A fitted model's guesses for real and hypothetical materials (not simulated directly)

With ML-r2SCAN+U, we obtain for MnLa3Ni2O8 [P1] an effective mass of a hole (m*h) of 1.27 m₀.